Surrogate-model predictions for possibly hypothetical materials:

[ML-r2SCAN] Y24Al7IrS48 (P1, No. 1): FM stabilisation energy against the most favourable competing order = -1 meV per magnetic atom
[ML-r2SCAN+U] Sc3Al5O12 (C2/m, No. 12): K = 186 GPa
[ML-r2SCAN+U] Ca2CuHfO6 (111) (P21/c, No. 14): filled surface-state level above Ev = 0.26 eV
[ML-r2SCAN] IrCuZn2 (P4/mmm): L* = 78
[ML-r2SCAN] KSbTe2 (11-1) (C2/c, No. 15), from the bulk band edges: EA = 3.3 eV
[ML-r2SCAN] LiSi2ZrO6 (P1, No. 1): cohesion energy = 6.4 eV atom⁻¹
[ML-r2SCAN] CuIn2Si2N5 (P4122): 12 component of the elastic stiffness tensor in Voigt notation = 123 GPa
[ML-r2SCAN] Sr3CaMn2Cu6Bi6 (P1): N(EF) = 0.14 per eV per atom
[ML-r2SCAN+U] Ba2Al2O5 (Pbcm, No. 57): 33 component of the elastic stiffness tensor in Voigt notation = 154 GPa
[ML-HSE06] Ho3LuO6 (R-3, No. 148): optical index n = 1.9
[ML-r2SCAN+rVV10] RbZnTe2 (P4/mbm, No. 127): conduction-band effective mass parallel to the ab plane = 0.9 m_e
[ML-r2SCAN] Zr3Si2Pt (P4/mmm, No. 123): interband imaginary permittivity ε″ at 0.75 eV = 46